# Neural-network predictions

| compound | method | remark | electron barrier from the first layer into the second [eV] |
|---|---|---|---|
| LaxBi1−xAlO3 (x = 0.5)–NaxAg1−xTaO3 (x = 0.5) heterointerface, coherently strained to (001)-oriented KNbO3 | an ML model of a dielectric-dependent hybrid + SOC | this method failed a lab check | -0.41 |
| AgTaO3–KTaxSb1−xO3 (x = 0.25) heterointerface, coherently strained to (001)-oriented SrTiO3 | an ML model of a dielectric-dependent hybrid + SOC | this method failed a lab check | -0.86 |
| NaSbO3–Sr0.5Pb0.5Sn0.75Ge0.25O3 heterointerface, coherently strained to (001)-oriented SrHf0.25Ti0.75O3 | an ML model of a dielectric-dependent hybrid + SOC | this method failed a lab check | 1.21 |
| SrSnO3–KTaO3 heterointerface, coherently strained to (001)-oriented K0.5Ag0.5TaO3 | an ML model of a dielectric-dependent hybrid + SOC | this method failed a lab check | -0.34 |
| β-(AlxIn1−x)2O3 (x = 0.75)–β-Al0.75In0.5Ga0.75O3 heterointerface, coherently strained to (010)-oriented β-Ga2O3 | an ML model of a dielectric-dependent hybrid + SOC | this method failed a lab check | -0.87 |
| SrHfO3–KNbO3 heterointerface, coherently strained to (001)-oriented Ba0.5Ca0.5HfO3 | an ML model of a dielectric-dependent hybrid + SOC | this method failed a lab check | -2.99 |
| PbGeO3–NaSbO3 heterointerface, coherently strained to (001)-oriented NdGaO3 | an ML model of a dielectric-dependent hybrid + SOC | this method failed a lab check | 1.05 |
| PbZrO3/SrHf0.5Ti0.5O3 on KTaO3(001) | an ML model of a dielectric-dependent hybrid + SOC | this method failed a lab check | 0.53 |
| SrZrO3–SrxCa1−xTiO3 (x = 0.5) heterointerface, coherently strained to (001)-oriented Ba0.5Sr0.5TiO3 | an ML model of a dielectric-dependent hybrid + SOC | this method failed a lab check | -1.62 |
| LaGaxSc1−xO3 (x = 0.25)–BaTixGe1−xO3 (x = 0.25) heterointerface, coherently strained to (001)-oriented LaGaO3 | an ML model of a dielectric-dependent hybrid + SOC | this method failed a lab check | -3.04 |
| La0.5Bi0.5Sc0.25Lu0.75O3–Ba0.5Pb0.5Zr0.5Ge0.5O3 heterointerface, coherently strained to (001)-oriented BaTi0.5Ge0.5O3 | an ML model of a dielectric-dependent hybrid + SOC | this method failed a lab check | -0.08 |
| KNbO3/YLuO3 on K0.5Ag0.5NbO3(001) | an ML model of a dielectric-dependent hybrid + SOC | this method failed a lab check | 3.84 |